Q: What does ML-DFT-r2SCAN give for tetragonal BeFe₇Ni₁₆Pd₂₄ (space group #132)?
A: The shear modulus of elasticity is 74 GPa.